# Neural-network predictions for known or invented materials (not calculations)

ML-r2SCAN predicts that BaPbRu2O8 (R-3) has a valence-band separation Ev1 − Ev2 within the VBM spin channel of 0.08 eV.